Rough figures, taken from calculations and perturbed at random.

Within the approximate DFT-HSE06 approximation, the binding energy (positive if they attract) (In_Zn(+1) + Sn_Zn(+1) + e⁻ → In_Zn–Sn_Zn(+1)) for In on Zn's site next to Sn on Zn's site in wurtzite ZnO (P63mc) takes the value -0.40 eV.
Next is the Mn–vacancy pair moving on the Ir sublattice in Ir (Fm-3m, fcc), where approximate DFT-r2SCAN puts the activation energy of diffusion at about 4.1 eV.
The table lists the approximate DFT-HSE06 binding energy (positive if they attract) (N_O(0) + N_O(0) → N_O–N_O(0)) for a substitutional N impurity at the O site paired with a substitutional N impurity at the O site in tetragonal GeO2 as about -0.15 eV.
The approximate DFT-r2SCAN result for the lowest energy found relative to the nearest pair (charge +2, 4.92 Å apart) of a substitutional F impurity at the O site paired with a substitutional F impurity at the O site in ZrSiO4 (I41/amd) is about 0.11 eV.
Note on La on Al's site next to Ti on Al's site in alpha-Al2O3 (R-3c): binding energy (positive if they attract) (La_Al(0) + Ti_Al(-1) + e⁻ → La_Al–Ti_Al(-2)) with approximate DFT-HSE06 is -0.03 eV.
For Al on Si's site next to P on Si's site in Si2N2O (Cmc21), the transition level below conduction band (0/-2) expected from approximate DFT-HSE06 is 1.2 eV.
With exchange and correlation described by approximate r2SCAN+rVV10, the work of separation for Pm-3m Pd3Sn(111) on Fm-3m Li2O(111) (remark: this method failed a lab check: work of separation) is about 0.4 J/m².
In approximate HSE06 (VASP, unrelaxed, k points: 2), the shift of the electron barrier associated with aluminum in place of germanium at site 13, coordinated to 8 Ti and 1 Si, inside the amorphous Ti0.50(Si,Ge)0.50 layer contacting the Si0.5Ge0.5 substrate (sample 3) is 0.0 eV.
